Rough figures, taken from calculations and perturbed at random

Task: estimate the approximate HSE06 result for In in place of one Hf atom in monoclinic HfO2 (space group P21/c).
Answer: (0/-1) level measured from the valence band maximum 0.55 eV

Q: What does approximate HSE06 give for carbon substituting for gallium paired with carbon substituting for nitrogen in wurtzite GaN (remark: the host may rearrange around C_Ga–C_N(+4); C_Ga–C_N(+4) may not be converged; the host may rearrange around C_Ga–C_N(+3))?
A: The (+4/+3) level measured from the valence band maximum is 0.61 eV.

Task: estimate the approximate HSE06 result for a complex of the Sc_Si substitutional defect and B on the Si sublattice at nearest-neighbour separation in 4H-SiC.
Answer: ε(-1/-2) referenced to the valence band edge 1.58 eV

Q: What does approximate HSE06 give for a nearest-neighbor pair of Y at a Zr site and a N atom occupying an O site in monoclinic ZrO2?
A: The transition level for +4/+3 relative to the VBM is 1.28 eV.